# Surrogate-model predictions for materials that may not exist (not calculations)

| Formula | Space group | System | Theory | Remark | Change in total cell magnetization due to one vacancy [μB] |
|---|---|---|---|---|---|
| MoWMg2O8 | P-1 | V(O)^{0} defect | ML-PBEsol | - | 0.89 |
| Al5Mn2Ti | I4/mmm | V(Ti)^{0} defect | ML-r2SCAN | - | 1.04 |
| AuZn | Pm-3m | neutral Zn vacancy | ML-r2SCAN | - | 0.00 |
| TcSrN3 | C2/c | V(N)^{0} defect | ML-r2SCAN | - | 1.06 |
| ZrSc8N6 | C2/m | V(N)^{0} defect | ML-PBEsol | - | 0.00 |
| Fe2Co3C | P-3m1 | neutral Co vacancy | ML-r2SCAN | - | -1.74 |
| Ag2GeTeSe2 | Imm2 | V(Ag)^{0} defect | ML-r2SCAN+rVV10 | - | 0.00 |
| In3Au2Sr2 | C2/m | V(Sr)^{0} defect | ML-r2SCAN | - | 0.00 |
| SnAlSe | R-3m | V(Se)^{0} defect | ML-r2SCAN+rVV10 | - | 0.00 |
| Mo3WCo8Se16 | P-4m2 | V(Co)^{0} defect | ML-r2SCAN+rVV10 | - | 1.69 |
| Ir2Ti | Immm | V(Ti)^{0} defect | ML-r2SCAN | - | 0.00 |
| RuDyB2 | Pnma | V(Dy)^{0} defect | ML-r2SCAN | 4f moments left out | 0.00 |
| SnInNb6 | Pm-3 | V(In)^{0} defect | ML-r2SCAN+rVV10 | - | 0.00 |
| Sc17LiSe11S7 | R3m | V(S)^{0} defect | ML-r2SCAN | - | 0.00 |
| MoNi3As3 | Cm | neutral Mo vacancy | ML-r2SCAN+rVV10 | - | 0.01 |
| B2TcS6 | P321 | neutral S vacancy | ML-r2SCAN | - | 0.00 |